Machine-learning estimates, not calculations

Q: What does ML-estimated r2SCAN+rVV10 give for a hexagonal TaSi2 (0001)/rhombohedral Ga2O3 (01-12) stack (remark: this method failed a lab check: work of separation)?
A: The W_sep is 1.98 J m-2.